1. Be in Mo at 850 K: ML-r2SCAN free energy of segregation to grain boundaries -1.32 eV